{"formula": "TaPd3 on InGaAs2(001)", "xc": "ML-r²SCAN", "interface energy [J/m²]": 0.62}
{"formula": "Pd2Si/AlGaN2(000-1) stack", "xc": "ML-r²SCAN", "interface energy [J/m²]": 2.16}
{"formula": "Hf2Ni on Si(110)", "xc": "ML-r²SCAN", "interface energy [J/m²]": -0.18}
{"formula": "Pt3Sn/4H-SiC(000-1) stack", "xc": "ML-r²SCAN", "interface energy [J/m²]": 0.03}
{"formula": "Er3Si5 on In2AsP(110)", "xc": "ML-r²SCAN", "interface energy [J/m²]": -0.08}
{"formula": "Zr2Si/InAlAs2(110) stack", "xc": "ML-r²SCAN", "interface energy [J/m²]": 0.51}
{"formula": "Co2Si/InGaAs2(110) stack", "xc": "ML-r²SCAN", "interface energy [J/m²]": 1.53}
{"formula": "Pd5B2/CdS(0001) stack", "xc": "ML-r²SCAN", "interface energy [J/m²]": 0.81}
{"formula": "AuPb2 on Ge(110)", "xc": "ML-r²SCAN", "interface energy [J/m²]": 0.64}
{"formula": "ScGa/CdS(0001) stack", "xc": "ML-r²SCAN", "interface energy [J/m²]": -1.68}
{"formula": "Ni3Sn4/GaP(110) stack", "xc": "ML-r²SCAN", "interface energy [J/m²]": 0.94}
{"formula": "RhPb/Ge(110) stack", "xc": "ML-r²SCAN", "interface energy [J/m²]": 0.15}
{"formula": "VNi2Ga/In2AsP(001) stack", "xc": "ML-r²SCAN", "interface energy [J/m²]": 0.40}
{"formula": "Ta5Si3/GaP(001) stack", "xc": "ML-r²SCAN", "interface energy [J/m²]": 1.26}
{"formula": "Hf/AlGaAs2(001) stack", "xc": "ML-r²SCAN", "interface energy [J/m²]": -0.41}
{"formula": "YS/Si(110) stack", "xc": "ML-r²SCAN", "interface energy [J/m²]": 0.79}
{"formula": "HfNi2Si2/ZnTe(001) stack", "xc": "ML-r²SCAN", "interface energy [J/m²]": 1.18}
{"formula": "YCu2/AlGaN2(0001) stack", "xc": "ML-r²SCAN", "interface energy [J/m²]": 0.23}
{"formula": "Y2C on GaN(0001)", "xc": "ML-r²SCAN", "interface energy [J/m²]": -1.29}
{"formula": "TaS2/6H-SiC(0001) stack", "xc": "ML-r²SCAN", "interface energy [J/m²]": 1.43}
{"formula": "Y3Ge5/CdSe(0001) stack", "xc": "ML-r²SCAN", "interface energy [J/m²]": -1.19}
{"formula": "TiGa3/H-terminated diamond(110) stack", "xc": "ML-r²SCAN", "interface energy [J/m²]": 0.44}
{"formula": "LaPd5/Cd2SeTe(110) stack", "xc": "ML-r²SCAN", "interface energy [J/m²]": -0.16}
{"formula": "K/AlGaN2(000-1) stack", "xc": "ML-r²SCAN", "interface energy [J/m²]": 1.85}
{"formula": "HfPd3/BAs(001) stack", "xc": "ML-r²SCAN", "interface energy [J/m²]": 1.27}
{"formula": "FeAl/InAlAs2(001) stack", "xc": "ML-r²SCAN", "interface energy [J/m²]": 1.02}
{"formula": "Mo3Si/CdSe(10-10) stack", "xc": "ML-r²SCAN", "interface energy [J/m²]": 1.54}
{"formula": "Cr3Ge on GaAs(110)", "xc": "ML-r²SCAN", "interface energy [J/m²]": 1.79}
{"formula": "FeB4/CdS(0001) stack", "xc": "ML-r²SCAN", "interface energy [J/m²]": 1.64}
{"formula": "Dy on β-Ga2O3(100)", "xc": "ML-r²SCAN", "interface energy [J/m²]": -6.87}
{"formula": "VRh on Si(001), with segregated S", "xc": "ML-r²SCAN", "interface energy [J/m²]": -0.37}
{"formula": "Ni3Si/6H-SiC(0001) stack", "xc": "ML-r²SCAN", "interface energy [J/m²]": 1.54}